Surrogate-model predictions

Within estimated r2SCAN+rVV10, a CuAu(101) (P4/mmm)/SnO2(110) (P42/mnm) junction (remark: this method failed a lab check: work of separation) is found to have an ideal work of separation of 1.38 J m⁻².
a TiN(100) (Fm-3m)/SnF3(110) (Fm-3m) junction was studied in estimated r2SCAN+rVV10 (remark: this method failed a lab check: work of separation), where its ideal work of separation equals 1.94 J m⁻².
a NdGa2(0001) (P6/mmm)/Sb2Te2Se(0001) (R-3m) junction was studied in estimated r2SCAN+rVV10 (remark: this method failed a lab check: work of separation), where its ideal work of separation equals 1.78 J m⁻².
Within estimated r2SCAN+rVV10, a Cu3Sn(001) (Pmmn)/ScSe(100) (Fm-3m) junction is found to have an ideal work of separation of 1.14 J m⁻².
Within estimated r2SCAN+rVV10, Pnma NdBO3(011) on Fd-3m Si(110) is found to have an ideal work of separation of 0.94 J m⁻².
Within estimated r2SCAN+rVV10, I4/mcm Ir3Si(101) on Fd-3m YIr2(111) is found to have an ideal work of separation of 4.55 J m⁻².
a NbP(101) (I41md)/Ti6Ge5(011) (Ibam) junction was studied in estimated r2SCAN+rVV10, where its ideal work of separation equals 3.51 J m⁻².
a LaTe(100) (Fm-3m)/Fe3Al2Si3(001) (P-1) junction was studied in estimated r2SCAN+rVV10 (remark: this method failed a lab check: work of separation), where its ideal work of separation equals 1.92 J m⁻².